formula & symmetry & method & remark & highest optical phonon frequency at Γ [cm⁻¹] \\
\hline
Mg$_{12}$Ti$_{3}$CO$_{13}$N & Cmm2, orthorhombic & ML-r2SCAN & without LO-TO splitting & 770 \\
Se3SmTe2 & No. 11 & ML-r2SCAN+rVV10 & without LO-TO splitting & 217 \\
Sr$_{2}$Sc$_{4}$Nb$_{2}$O$_{13}$ & P$\bar{1}$, triclinic & ML-r2SCANh & without LO-TO splitting & 805 \\
AsFeO5Sn & No. 15 & ML-r2SCAN & without LO-TO splitting & 848 \\